Estimated by a model fitted to DFT

Compound, Method, Remark, Result
IrGe (011)/Tm (0001) junction, ML-predicted r2SCAN+rVV10, -, separation work 4.09 J/m2
CoAl (111)/GaAs (111)B junction, ML-predicted r2SCAN+rVV10, this method failed a lab check: work of separation, separation work 3.46 J/m2
Fd-3m HfW2(100) on I-42m Cu2CdSiTe4(001), ML-predicted r2SCAN+rVV10, this method failed a lab check: work of separation, separation work 2.91 J/m2
ZrSi (001)/Pd5B2 (100) junction, ML-predicted r2SCAN+rVV10, -, separation work 3.5 J/m2
SmRh (100)/V (100) junction, ML-predicted r2SCAN+rVV10, -, separation work 5.06 J/m2
Ni5Ge3 (100)/VN (100) junction, ML-predicted r2SCAN+rVV10, -, separation work 2.43 J/m2
P-3m1 Sc2C(0001) on Pm-3m LaZn(100), ML-predicted r2SCAN+rVV10, -, separation work 2.38 J/m2
LiZn (111)/LiGa (100) junction, ML-predicted r2SCAN+rVV10, -, separation work 1.45 J/m2
ZrIr3 (100)/Bi2SiO5 (100) junction, ML-predicted r2SCAN+rVV10, this method failed a lab check: work of separation, separation work 3.13 J/m2
Co(0001) on RhSi(001) (FeSi structure), ML-predicted r2SCAN+rVV10, "this method has passed no lab check, and failed one on pairs that react", ideal work of separation (W_sep) 3.45 J/m2
Pm-3m TmAu(110) on P213 RuGe(110), ML-predicted r2SCAN+rVV10, this method failed a lab check: work of separation, separation work 3.15 J/m2
F-43m CdTe(110) on P-4m2 AlGaAs2(100) [zincblende (110)], ML-predicted r2SCAN+rVV10, -, separation work 0.55 J/m2
hexagonal La (0001)/TmMg (110) junction, ML-predicted r2SCAN+rVV10, -, separation work 1.91 J/m2
InAs (100)/Ba2In2O5 (100) junction, ML-predicted r2SCAN+rVV10, -, separation work 2.75 J/m2
P4/nmm SnO(001) on Fm-3m Ar(111), ML-predicted r2SCAN+rVV10, -, separation work 0.1 J/m2
Sn-terminated Ti2SnC (0001) (211 MAX type)–Sr (001) interface, ML-predicted r2SCAN+rVV10, "this method has passed no lab check, and failed one on pairs that react", ideal work of separation (W_sep) 1.83 J/m2